formula & space group & theory & predicted energy gap including spin-orbit interaction [eV] \\
\hline
Mg2BiB2S2O12 & P-1 & ML-r²SCAN+U & 2.5 \\
Rb8Ag8Tl7InCl40 & P-1 & ML-HSEsol & 1.6 \\